{"formula": "InAs/In₀.₁₈₇₅Al₀.₁₈₇₅Ga₀.₆₂₅As heterojunction on In₀.₇₅Al₀.₂₅P(001)", "xc": "ML-HSE06 + SOC", "remark": "this method failed a lab check", "hole barrier from the first layer into the second [eV]": 0.31}
{"formula": "C₈H₂₀NiO₈", "sg": "P-1", "case": "(0 0 1) surface", "xc": "ML-r²SCAN+rVV10", "ionization potential [eV]": 4.44}
{"formula": "C₁₀H₁₀S₈", "sg": "P-1", "case": "(0 1 0) surface", "xc": "ML-r²SCAN+rVV10", "ionization potential [eV]": 4.62}
{"formula": "fcc Au", "case": "dilute Mg impurity", "xc": "ML-r²SCAN", "heat of solution from its element [eV]": -1.63}
{"formula": "Li₂GeAs₆Se₁₁S", "sg": "P1", "xc": "ML-r²SCAN+rVV10", "estimated band gap [eV]": 1.18}
{"formula": "amorphous Zr22P12Sn39Te27", "xc": "ML-r²SCAN", "remark": "a learned potential made the glass", "static dielectric constant": 29.3}
{"formula": "W₂ScAgO₈", "sg": "P1", "xc": "ML-r²SCAN", "hole mass [m_e]": 4.4}
{"formula": "Na₂PtO₂(001) (Immm)/W(100) (Im-3m) junction", "xc": "ML-r²SCAN+rVV10", "remark": "this method failed a lab check", "work of separation [J/m²]": 2.01}
{"formula": "Na in Ag at 800 K", "xc": "ML-r²SCAN", "free energy of segregation to grain boundaries [eV]": -0.24}
{"formula": "CuCaSe₄O₁₀", "sg": "P-1", "xc": "ML-r²SCAN+U", "estimated band gap [eV]": 2.29}
{"formula": "CoTbSi", "sg": "Pnma", "case": "(1 1 2) surface", "xc": "ML-PBEsol", "work function [eV]": 3.68}
{"formula": "Ir(001)/rutile-type MgF₂(110) stack", "xc": "ML-r²SCAN+rVV10", "remark": "this method failed a lab check", "work of separation [J/m²]": 0.68}